rhombohedral CsNdO<sub>2</sub> (R-3m, #166)
functional: ML-GW (G₀W₀@r2SCAN)
remark: 4f levels left out
estimated band gap: 4.65 eV

orthorhombic Na<sub>2</sub>MgMoO<sub>4</sub> (Pmn2<sub>1</sub>, #31)
functional: ML-DFT-HSE06
estimated band gap: 2.34 eV

monoclinic Ga<sub>2</sub>Ge<sub>2</sub>O<sub>7</sub> (C2/c, #15)
functional: ML-G0W0 with spin-orbit coupling
estimated band gap: 5.70 eV

rhombohedral K<sub>5</sub>Br<sub>4</sub>F (R3m, #160)
functional: ML-DFT-HSE06
estimated band gap: 5.49 eV

monoclinic C<sub>4</sub>H<sub>14</sub>F<sub>6</sub>N<sub>2</sub>O<sub>6</sub>P<sub>2</sub>U<sub>2</sub> (P2<sub>1</sub>/c, #14)
functional: ML-DFT-HSE06
estimated band gap: 3.75 eV

Cu2BaSiSe3S (Cm)
functional: ML-DD-r2SCANH with spin-orbit coupling
estimated band gap: 2.40 eV

rhombohedral YGaS<sub>2</sub> (R-3m, #166)
functional: ML-evGW0
estimated band gap: 2.14 eV

trigonal BiSnSbO<sub>6</sub> (P-31c, #163)
functional: ML-DFT-HSE06
estimated band gap: 3.43 eV

BaSr3CaO5 (P-1)
functional: ML-DFT-HSE06
estimated band gap: 4.40 eV

tetragonal Pd<sub>3</sub>Pb<sub>3</sub>Bi<sub>4</sub> (I422, #97)
functional: ML-DFT-HSE06
estimated band gap: 0.00 eV

monoclinic Lu<sub>3</sub>HfV<sub>3</sub>OsLa<sub>16</sub> (Pm, #6)
functional: ML-DFT-HSE06
estimated band gap: 0.00 eV

tetragonal Sr<sub>4</sub>AsS<sub>2</sub>Cl (I4/mmm, #139)
functional: ML-DFT-HSE06
estimated band gap: 1.88 eV

triclinic neodymium heptatantalate (NdTa<sub>7</sub>O<sub>19</sub>) (P1, #1)
functional: ML-DFT-HSE06
remark: 4f levels left out
estimated band gap: 4.25 eV

triclinic C<sub>13</sub>F<sub>13</sub>ClMgN<sub>2</sub>O<sub>2</sub> (P-1, #2)
functional: ML-DFT-HSE06
estimated band gap: 3.75 eV

TlMg2ReO6 (P1)
functional: ML-DFT-HSE06
estimated band gap: 2.17 eV

tetragonal Ta<sub>6</sub>W<sub>5</sub>Bi<sub>2</sub> (I4/mmm, #139)
functional: ML-DFT-HSE06
estimated band gap: 0.00 eV

tetragonal Ba<sub>4</sub>TeBi (I4<sub>1</sub>/amd, #141)
functional: ML-DFT-HSE06
estimated band gap: 0.00 eV

trigonal NaCoInF<sub>6</sub> (P-31c, #163)
functional: ML-DFT-HSE06
estimated band gap: 4.30 eV

triclinic Er<sub>5</sub>Sb<sub>2</sub> (P-1, #2)
functional: ML-DFT-HSE06
remark: 4f levels left out
estimated band gap: 0.00 eV

triclinic F<sub>2</sub>PS<sub>5</sub> (P-1, #2)
functional: ML-DFT-HSE06
estimated band gap: 3.05 eV

InCr6Te8 (P-3m1)
functional: ML-HSE06 with spin-orbit coupling
estimated band gap: 0.00 eV

Cs2Zn5O6 (P-4m2)
functional: ML-DFT-HSE06
estimated band gap: 2.65 eV

CdCuIn4O8 (I4/mmm)
functional: ML-DFT-HSE06
estimated band gap: 2.22 eV

triclinic Ba<sub>16</sub>WTe<sub>7</sub>O<sub>40</sub> (P-1, #2)
functional: ML-DFT-HSE06
estimated band gap: 4.33 eV

orthorhombic CsAgHgS<sub>2</sub> (Cccm, #66)
functional: ML-DFT-HSE06
estimated band gap: 2.75 eV

KCuFe(AsO4)2 (P21/c)
functional: ML-DFT-HSE06
estimated band gap: 3.75 eV

monoclinic ScZn<sub>2</sub>InP<sub>2</sub>S<sub>2</sub>O<sub>16</sub> (C2/c, #15)
functional: ML-DD-r2SCANH with spin-orbit coupling
estimated band gap: 7.78 eV

BaAu2Te2 (I41/amd)
functional: ML-DFT-HSE06
estimated band gap: 1.98 eV

trigonal Al<sub>4</sub>NbN<sub>5</sub> (P3m1, #156)
functional: ML-DFT-HSE06
estimated band gap: 0.90 eV

cubic YCu<sub>6</sub>O<sub>8</sub> (Fm-3m, #225)
functional: ML-DFT-HSE06
estimated band gap: 0.03 eV

orthorhombic OsHfCu (Fdd2, #43)
functional: ML-DFT-HSE06
estimated band gap: 0.00 eV

tetragonal BaCdHf<sub>2</sub>O<sub>6</sub> (P4<sub>2</sub>/nmc, #137)
functional: ML-DFT-HSE06
estimated band gap: 4.70 eV